Output of a DFT surrogate for known or invented materials (not simulated directly).

We ran ML-r²SCAN+rVV10 on the Ca (111)/BeAl₂O₄ (101) interface (remark: this method failed a lab check) and found that its work of separation is 1.6 J/m². We ran ML-HSE06 on monoclinic Y₂TiSnO₆ in P2₁/m and found that its electronic permittivity is 5.1. When 4H-SiC covered by a-Ca₀.₆Hf₀.₄O₁.₀₂N₀.₂₅ is calculated with ML-r²SCAN with hybrid band edges (remark: a learned potential made the glass; this method failed a lab check), the electron barrier is -0.1 eV. When amorphous PZrOx (P:Zr = 73:27) is calculated with ML-r²SCAN+rVV10 (remark: a learned potential made the glass), the density is 3.2 g/cm³. When substitutional Ba on the Sr site in beta-SrNH (Δμ at the growth limit of lowest defect ΔHf) is calculated with ML-r²SCAN with HSE06 band edges (remark: further charges may be stable), the formation energy with Fermi level in mid gap is 0.4 eV. When Cu2Tl3OsO6 in C2/m is calculated with ML-r²SCAN, the electron effective mass is 1.0 m_e. When the orthorhombic BaRhPb (100) surface in Pnma is calculated with ML-r²SCAN+rVV10, the surface energy is 0.8 J/m2. When tetragonal MnCo₂Pt₂ in P4/m is calculated with ML-r²SCAN, the formation energy is -0.3 eV/atom. We ran ML-r²SCAN+U on monoclinic CrVF₄ in C2/m and found that its hole mass is 10 m_e. We ran ML-r²SCANh on HgZn4Te5 in I-4 and found that its predicted band gap is 1.8 eV. We ran ML-HSE06 on the (010) surface of MnReO5 in P21/c (from the bulk band edges) and found that its ionization potential is 8.1 eV. When the monoclinic BaFe₂SnMg (100) surface in P2₁/m is calculated with ML-r²SCAN+rVV10, the surface energy is 0.8 J/m2. When the (10-10) surface of Sb2GeS4 in P-3m1 is calculated with ML-r²SCAN+D4, the ionization potential is 5.2 eV. When triclinic ZnGa₂Sn₂Se₃S₇ in P1 is calculated with ML-DD-r²SCANH with spin-orbit coupling, the predicted band gap is 2.2 eV. When amorphous NbBaScSiOx (Nb:Ba:Sc:Si = 45:22:21:12) is calculated with ML-r²SCAN with HSE06's shift (remark: a learned potential made the glass; this method failed a lab check), the predicted Tauc gap is 4.6 eV. When monoclinic Ca₂TiS₈O₂₈ in P2₁/c is calculated with ML-r²SCAN, the hole mass is 24 m_e.